# A fitted model's guesses

Task: estimate the ML-r²SCAN+rVV10 result for Sn(100) on V2O5(001) (shcherbinaite structure) (remark: this method failed a lab check).
Answer: Young's contact angle 83 degrees

Q: What does ML-r²SCAN+rVV10 and r²SCAN give for Mg2Sn2As3P (space group C2)?
A: The (k_t²)_max is 0.15 %.

Task: estimate the ML-DFT-r2SCAN result for tetragonal Ti3MoPb6O14 (space group P-42_1m).
Answer: sum of infrared (IR) band intensities 34716 km/mol

Task: estimate the ML-r²SCAN+rVV10 result for Si-Al-O-N glass (cation ratio Si:Al = 66:34, N/(N+O) = 0.69) (remark: a learned potential made the glass).
Answer: mean bond length 1.766 Å

Q: What does ML-r²SCAN+U give for rhombohedral BiTaV2O6 (space group R3)?
A: The electron DOS mass mde is 3.8 m_e.

Task: estimate the ML-DFT-r2SCAN result for orthorhombic Ir5Rh3 (space group Pmm2).
Answer: lowest unscreened intraband plasma energy over electric-field directions 7.78 eV

Q: What does ML-r²SCAN shifted to the HSE06 gap give for triclinic Na2Ag2HPdF7 (space group P-1)?
A: The ideal solar cell efficiency η (thickness L = 0.5 μm, direct absorption) is 4.0 %.

Task: estimate the ML-DFT-r2SCAN result for monoclinic Sr3FeSc (space group C2/m).
Answer: average elastic wave velocity vm 1.93 km s⁻¹